TeGaAsSe in Cc, missing As atom
functional: ML-DD-RSH-CAM
remark: further charges may be stable
transition level above valence band (+1/0): 0.3 eV